Surrogate-model predictions

Calculations on Fm-3m Ni(111) on P-3m1 HfSe2(0001) with ML-estimated r²SCAN+rVV10 (remark: this method failed a lab check: work of separation) yield a work of separation of 1.18 J/m².